At the ML-r2SCAN level, Y2MgAl (space group P4/mmm) shows an imaginary part of the interband dielectric function at 5 eV of 4.59.
According to ML-r2SCAN shifted to the HSE06 gap, Zn2SrO3 (space group Pmn21) has a refractive index n in the crystallographic c direction at λ = 589 nm of 1.93.
At the ML-r2SCAN level, a neutral v_Ge center in U5Mg4Ce5Ge2B2N2 (space group P4/mbm) (at the Ge-rich extreme) shows an unrelaxed defect formation energy of 3.43 eV.
At the ML-r2SCAN level, Rh2La3Ca (space group C2/m) shows a ħω_p,min of 1.94 eV.
According to ML-r2SCAN+rVV10, ordered CsIn0.5Al0.5F3 (space group Fm-3m) has a lateral contraction ratio ν of 0.344.
At the ML-r2SCAN level, Al8LaSr3 (space group Pca21) shows an E of 92 GPa.
At the ML-r2SCAN level, IrPrSi2 (space group Cmcm) shows a compressional wave velocity of 4.89 km/s.
According to ML-r2SCAN, Ni2CaSb2 (space group C2/m) has a width of the photon-energy range with hyperbolic dispersion of 0.000 eV.
According to ML-r2SCAN, Y4SbSn12 (space group Im-3m) has an imaginary part of the relative permittivity at 633 nm of 27.3.
According to ML-r2SCAN, CoTa2YSiC2 (space group P2/m) has a modulus of hydrostatic compression of 196 GPa.
At the ML-r2SCAN level, PdPtAgB (space group F-43m) shows a solar absorptance α_s (opaque) of 38.5 %.
At the ML-r2SCAN level, a neutral v_O center in CrAlCoO4 (space group Imma) shows a change in net magnetic moment per vacancy of -0.002 Bohr magnetons.
According to ML-HSE06+SOC, an In0.3125Ga0.6875As0.75Sb0.25/In0.0625Al0.9375Sb heterostructure on GaP(001) has an estimated E_g(first layer) of 0.55 eV.
At the ML-r2SCAN level, BiTeO4 (space group C2/c) shows an imaginary part of the relative permittivity at 633 nm of 0.9.
According to ML-r2SCAN+U and HSE06, WHfO4 (space group C2/m) has an optical polarizability of 10.2 Å³ per formula unit.
According to ML-r2SCAN, InScSr2S5 (space group Cmc21) has a largest effective transverse piezoelectric coefficient of a clamped film of 0.291 C/m2.
According to ML-r2SCAN, La4CrZn2 (space group C2/m) has a modulus of hydrostatic compression of 37 GPa.
According to ML-r2SCAN, Mn2CrNb3 (space group P4/mmm) has an energy width of the spin-wave spectrum of 326 meV.
According to ML-r2SCAN, Nb7Hf5 (space group Cmmm) has a mass density of 10.8 g/cm^3.
According to ML-r2SCAN, Pt2NiLu (space group Cc) has a wavelength of the dip in R(λ) of 581 nm.
According to ML-r2SCAN+U, InMnNdO4 (space group P2/m) (remark: 4f levels left out) has an estimated minimum direct band gap of 1.40 eV.
According to ML-r2SCAN+U, NpInBa2O6 (space group Fm-3m) has an estimated minimum direct band gap of 1.67 eV.
At the ML-r2SCAN level, Al2Fe (space group Pnma) shows an imaginary part of the relative permittivity at 633 nm of 19.9.
At the ML-r2SCAN+rVV10 level, I4/mmm In(110) on Pmn21 TaIrTe4(001) shows a contact potential across the interface of -0.48 eV.